Estimates for ideal, clean interfaces

Formula, Theory, Remark, Work of separation [J m-2]
P6/mmm NbAu2(11-20) on Fm-3m LiBr(100), ML-predicted r2SCAN+rVV10, this method failed a lab check: work of separation, 0.65
La(001)–B-terminated HfB₂(0001) (aluminium diboride type) interface, ML-predicted r2SCAN+rVV10, "this method has passed no lab check, and failed one on pairs that react", 4.41
film of HfIr₃(111) on ZrW₂(111), ML-predicted r2SCAN+rVV10, -, 6.01
film of Hf(0001) on Cu₂GeTe₃(101), ML-predicted r2SCAN+rVV10, -, 2.5
film of LaSn₃(100) on Nb₃S₄(11-20), ML-predicted r2SCAN+rVV10, -, 1.24
film of YbIn(110) on CaNb₂O₆(100), ML-predicted r2SCAN+rVV10, this method failed a lab check: work of separation, 1.75
film of cubic TaN(100) on LaSe(100), ML-predicted r2SCAN+rVV10, -, 1.2
film of ThGe(100) on Mo₂C(101), ML-predicted r2SCAN+rVV10, -, 2.87
film of Cr(110) on YNi₂(110), ML-predicted r2SCAN+rVV10, -, 3.76
film of Hf₃Si₂(111) on Cu(111), ML-predicted r2SCAN+rVV10, -, 3.22
F-43m CdTe(110) on F-43m BeTe(110), ML-predicted r2SCAN+rVV10, -, 0.15
film of BaNbO₃(100) on ThOSe(001), ML-predicted r2SCAN+rVV10, this method failed a lab check: work of separation, 1.33
Sb(0001)–WSi₂(110) (molybdenum disilicide type) interface, ML-predicted r2SCAN+rVV10, "this method has passed no lab check, and failed one on pairs that react", 1.46
film of Cu(110) on TbN(100), ML-predicted r2SCAN+rVV10, this method failed a lab check: work of separation, 1.79
film of body-centered cubic W(110) on Yb(111), ML-predicted r2SCAN+rVV10, -, 2.87
film of TmIn₃(110) on CsS(011), ML-predicted r2SCAN+rVV10, this method failed a lab check: work of separation, 0.67